Machine-learning estimates, not calculations

- cubic diamond (carbon), complex of a Be interstitial defect and substitutional Be (Be_i–Be_C): surrogate HSE06 association energy (positive means attraction) for neutral defects 5.89 eV